Machine-learning estimates, not calculations

Calculations on O hopping between interstitial positions in C (Fd-3m, cubic) (diamond-cubic, +2 charge state) with surrogate DFT-r2SCAN yield a migration barrier of 3.89 eV.

With estimated DFT-r2SCAN, we obtain for Br hopping between interstitial positions in yttrium aluminum oxide Y3Al5O12 (Ia-3d, cubic) (garnet, +1 charge state) a migration barrier of 0.72 eV.

Calculations on diffusion of carbon-site manganese via carbon vacancies in SiC (No. 186) (4H, charge state +2) with surrogate DFT-r2SCAN yield a migration barrier of 5.27 eV.

With ML-predicted DFT-r2SCAN, we obtain for Sb migration by the vacancy mechanism in NiSi (Pnma) (orthorhombic, on Si's site, paired with a vacancy of Si) a migration barrier of 1.77 eV.

With estimated DFT-r2SCAN, we obtain for Ni migration by the interstitial mechanism in SrTiO3 (I4/mcm) (tetragonal, charge +2) a migration barrier of 1.99 eV.

Calculations on Ni hopping between interstitial positions in yttrium fluoride YF3 (Pnma, orthorhombic) (orthorhombic, +3 charge state) with ML-predicted DFT-r2SCAN yield a migration barrier of 1.87 eV.

Calculations on Ti hopping between interstitial positions in copper oxide Cu2O (Pn-3m, cubic) (cuprite, +4 charge state) with ML-estimated DFT-HSE06 yield a migration barrier of 0.88 eV.

With ML-predicted DFT-r2SCAN, we obtain for Br hopping between interstitial positions in Si (Fd-3m, cubic) (diamond-cubic, +3 charge state) a migration barrier of 1.89 eV.